Estimated by a model fitted to DFT

compound, symmetry, system, theory, result
4H-carborundum, P6₃mc, V_Si-Zn_C pair, ML-predicted HSE06, binding energy of the complex (energy cost of separating the pair) for (Zn_C-V_Si) (q = +1) from Zn_C (q = +1) + V_Si (q = 0) 4.16 eV
wurtzite gallium mononitride, P6₃mc, Ti_Ga-Ta_Ga pair, ML-HSE06, binding energy of the complex (energy cost of separating the pair) for EF = Ev + Eg/2 -0.8 eV
monoclinic HfO2, P21/c, Be on Hf's site next to N on O's site, ML-HSE06, binding energy of the complex (energy cost of separating the pair) for (Be_Hf-N_O) (q = +5) from Be_Hf (q = +1) + N_O (q = +4) 3.62 eV
HfZrO4, Pc, "Ag on Hf's site next to Si on O's site, an ordered alloy", ML-predicted HSE06, binding energy of the complex (energy cost of separating the pair) for (Ag_Hf-Si_O) (q = -1) from Ag_Hf (q = -3) + Si_O (q = +2) 2.6 eV
alpha-quartz SiO2, P3221, Al on Si's site next to Cd on Si's site, ML-predicted HSE06, "binding energy of the complex (energy cost of separating the pair) for p-type limit, EF = Ev 1.07 eV"
alpha-aluminum(III) oxide, -, Ti_Al-Li_Al pair, surrogate HSE06, binding energy of the complex (energy cost of separating the pair) for neutral pair from neutral constituents 3.75 eV